About these data: all values are estimated by a machine-learned model of the named method and are neither calculated nor measured. Some random noise has been added.

We report the ML-HSE06 pair stabilization energy (energy saved by combining two neutral defects into a neutral complex) for one S atom in place of a host Si atom with a single Ge vacancy as its nearest neighbour in SiGe, ordered as zinc blende (the real alloy is random) as about 2.9 eV.
The ML-HSE06 binding energy for F occupying one S site in the first coordination shell of Cu at an interstitial site in ZnS (remark: all defects neutral) is 0.92 eV.
Our ML-r2SCAN+rVV10 estimate of the work of separation (relaxed, with the impurity staying on whichever surface gives the lower energy) for the RuAl(110)/ruthenium diboride-type RuB2(210) junction incorporating 1.4e15 atoms/cm² of Cr (remark: this method has passed no lab check, and failed one on pairs that react) is about 4.5 J/m2.
For the binding energy (energy released when two neutral defects form a neutral pair) for S at an interstitial site adjacent to the H interstitial in wurtzite BeO, the ML-HSE06 value is 5.3 eV.
Modelling C on a host lattice site at the buried interface of WSi2-covered Si(001) (remark: an idealized interface) with ML-r2SCAN, one finds that the dopant segregation energy (positive if the dopant prefers the semiconductor interior to every interface site) is 0.3 eV.
Within the ML-HSE06 approximation, the trapping energy (energy released when the neutral cluster binds one more neutral interstitial) for the defect in silicon made by adding an extra Nb atom between lattice sites to a dopant-vacancy complex of composition Sn4V takes the value 1.5 eV.
For an interstitial H atom and Be at a site normally held by Cu in adjacent positions in the cuprite Cu2O lattice, the neutral complex binding energy expected from ML-HSE06 is 1.70 eV.
For reference, the ML-r2SCAN bulk-to-interface transfer energy (dopant energy at the best interface site minus that in the semiconductor) for the C_Si substitutional defect at the Si(001) face beneath a layer of CuAl2 (remark: an idealized interface) is about -0.7 eV.
The ML-HSE06 data give the association energy (energy released on pairing, with all species neutral) for an extra Ti atom between lattice sites adjacent to the N-on-S substitution in ZnS as 4.43 eV.
[ML-r2SCAN] The interfacial work of separation for a film of Sn(100) on Ga2O3(100) (β-gallia structure) with N at a dose of 5.7e14 cm^-2 at the interface (remark: not checked against measurements) is 0.28 J/m2.
The bulk-to-interface segregation energy obtained with ML-r2SCAN for the C-on-Si substitution at the interface between La and Si(001) (remark: an idealized interface) is -0.7 eV.
The ML-r2SCAN+rVV10 data give the interfacial work of separation (both surfaces relaxed, impurity retained by the one that binds it more strongly) for a layer of Rh(111) on a substrate of Ta-ended tungsten carbide-type TaN(0001) with a sheet density of 7.7e14 H atoms per cm² sandwiched between them (remark: this method has passed no lab check, and failed one on pairs that react) as 4.2 J/m².
Note that the ML-HSE06 binding energy (drop in energy from two distant neutral defects to one neutral pair) for substitutional Sc on the Si site and Mn on the Si sublattice side by side in Si is 2.09 eV.
The table lists the ML-HSE06 pairing energy (isolated neutral defects minus neutral pair, positive if bound) for the P-on-Al substitution and the La monovacancy on neighbouring sites in rhombohedral LaAlO3 as about 5.6 eV.
The ML-HSE06 value of the pair binding energy for the Ni_i defect paired with W substituting for Si at nearest-neighbour distance in silicon (remark: all defects neutral) is 2.78 eV.
Going by ML-HSE06, the total binding energy (energy released on assembling the neutral cluster from isolated neutral defects) for the vacancy-dopant cluster Be2CV in germanium should be 1.28 eV.
Method: ML-HSE06; property: pair dissociation energy (energy needed to split the neutral pair into isolated neutral defects); structure: fluorite CaF2 with a single As atom replacing Ca sitting right next to Mo at an interstitial site; value: about 2.6 eV.
